All results below come from a machine-learned surrogate that estimates what the named method would give; none is a calculation or measurement. Some random noise has been added.

With ML-predicted DFT-HSE06, the binding energy (positive if they attract) (between neutral defects) for Br_O–Ta_Ti in anatase TiO2 is 0.71 eV.
System: Au on Y's site next to interstitial Cl in cubic Y2O3 (Ia-3); functional: ML-predicted DFT-HSE06; binding energy for neutral defects (positive = bound): 1.7 eV.
The ML-predicted DFT-HSE06 value of the binding energy Eb (energy released on pairing) for neutral defects for the nitrogen-phosphorus pair (N(O)–P(O)) in MgO (Fm-3m, cubic) is -0.69 eV.
According to ML-predicted DFT-HSE06, the binding energy (neutral pair from neutral constituents, > 0 is attractive) for F_i-Ti_i in hexagonal La2O3 equals 4.17 eV.
This section concerns the W_Be–Cr_i center in bromellite (BeO), whose pairing energy (neutral pair from neutral constituents, > 0 is attractive) in ML-predicted DFT-HSE06 is 1.3 eV.
The ML-predicted DFT-HSE06 functional places the binding energy Eb for neutral defects (energy cost of separating the pair) for Cl substituting for O paired with an interstitial Cl atom in hexagonal lanthanum sesquioxide at 2.7 eV.
The ML-predicted DFT-HSE06 functional places the binding energy (positive if they attract) (between neutral defects) for a Sb_Se-Ti_i pair in 2H-tungsten diselenide (P6_3/mmc, hexagonal) at 1.7 eV.
The neutral binding energy (referenced to the two isolated neutral defects, positive if pairing is favoured) for an adsorbed lithium atom in the first coordination shell of an added tantalum atom on top of the layer in monolayer molybdenum disulfide, according to ML-predicted DFT-HSE06, is -0.5 eV.
Result for a complex of an interstitial Pt atom and Pd incorporated on the In sublattice in ZB indium phosphide, ML-predicted DFT-HSE06 level, binding energy of the complex (neutral pair from neutral constituents, positive means attraction): 1.3 eV.
As for interstitial Au next to interstitial Zr in HfSiO4 (I41/amd), the pair binding energy (neutral pair from neutral constituents, positive means attraction) with ML-predicted DFT-HSE06 comes out at 3.3 eV.
Density functional theory with ML-predicted DFT-HSE06 puts the binding energy (positive if they attract) (between neutral defects) for As on the N site adjacent to the Mo interstitial in cubic BN (F$\bar{4}$3m) at 0.62 eV.
Estimated pair binding energy for neutral pair from neutral constituents (positive = bound) for the Sb_Ga-B_i complex in beta-Ga2O3 (C2/m, no. 12) (ML-predicted DFT-HSE06): about -0.39 eV.
